These calculated values have been blurred a little, so none is exact

With approximate DFT-HSE06, we obtain for a complex of an Y-for-Hf substitution and a Mg-for-Hf substitution in m-HfO2 a binding energy (positive if they attract) (Mg_Hf(0) + Y_Hf(-1) → Mg_Hf–Y_Hf(-1)) of -0.21 eV.